crystal, space group, theory, ωp [eV]
RbAcMg3Ga2, P4/mbm, ML-DFT (r2SCAN), 2.86
Ti11Zn4Al9, Cmmm, ML-DFT (r2SCAN), 2.24